# Properties predicted by machine learning (not calculations)

SrAl2Cr2O7 (space group R32) by ML-r2SCAN meta-GGA → estimated aV (lowest direct gap) -1.42 eV
Si2Sn3GePb3S12 (space group P2) by ML-r2SCAN shifted to the HSE06 gap + spin-orbit coupling → Abbe no. 6.6
FeI (space group F-43m) by ML-r2SCAN meta-GGA → highest electromechanical coupling k² in the thickness-shear mode 1.9 %
MgGaAlO4 (space group P4_122) by ML-r2SCAN+U → bulk modulus 202 GPa
NaMn2H2Si3BO11 (space group P-1) by ML-r2SCAN+U → magnetisation μ0M 0.004 T
Tl2TcF2Cl4 (space group I4/mmm) by ML-r2SCAN+rVV10 shifted to the HSE06 gap → lowest photon energy with direct absorption coefficient α_dir ≥ 1 μm⁻¹ 3.37 eV
Y4Ni3Pd (space group Pm) by ML-r2SCAN meta-GGA → C12 73 GPa
DyHg3 (space group P63/mmc) by ML-r2SCAN meta-GGA → maximum plasma energy ħω_p 5.46 eV
Sr2AgS4Ge3 (space group P-4m2) by ML-r2SCAN meta-GGA → R at λ = 650 nm 29.2 %
RaMnO3 (space group Pm-3m) by ML-r2SCAN+U → largest atomic magnetic moment 2.66 μ_B
Ca3Re11O2 (space group C2/m) by ML-r2SCAN meta-GGA → largest atomic magnetic moment 0.206 μ_B
Fe5Ni5Sn2 (space group C2/m) by ML-r2SCAN meta-GGA → perceptual lightness L* 80.2
BaMg2YS4 (space group P2/m) by ML-r2SCAN meta-GGA (remark: probably metallic, and in good metals electrons carry most of the heat) → amorphous limit of the lattice thermal conductivity 0.84 W/m·K
Y2Zn3Ge4 (space group Cmce) by ML-r2SCAN meta-GGA → interband part of Im ε(ω) at a photon energy of 2 eV 27.3
Pd2Au3 (space group P-3m1) by ML-r2SCAN meta-GGA → vibrational free energy F_vib at T = 298 K -58 meV per atom
Fm-3m Mg2Ge(110) on Cmc21 Ca3Ti2O7(100), fit 2 by ML-r2SCAN+rVV10 with HSE06 band edges → conduction band offset ΔEc (positive if lower in Ca3Ti2O7) 0.17 eV
TaNb3In4I18Cl6 (space group R-3m) by ML-r2SCAN+rVV10 → cohesive energy including spin-orbit coupling 2.94 eV/atom
Y2As2O7 (space group Cm) by ML-r2SCAN meta-GGA → electron-polaron binding energy Eb 219 meV
Ir2TiIn (space group P4/mmm) by ML-r2SCAN meta-GGA → optical dielectric constant (imaginary part, 633 nm) 22.5
Cu3HgCl3 (space group C2/m) by ML-DD-r2SCANH with spin-orbit coupling → minimum direct energy gap less the fundamental gap with the dielectric-dependent hybrid DD-r²SCANH 0.141 eV
PbCu2O2 (space group P4/mbm) by ML-r2SCAN shifted to the HSE06 gap → Abbe no. 6.8
Zr3Sc3CoIr2Pt3 (space group P4/mmm) by ML-r2SCAN meta-GGA → interband part of Im ε(ω) at a photon energy of 0.5 eV 71
Mg5NiPdPt (space group Cm) by ML-r2SCAN meta-GGA → smallest principal value of unscreened ħω_p 4.61 eV
LiScCl4 (space group P2/m) by ML-r2SCAN+rVV10 → net magnetic moment μ 0.000 μ_B/atom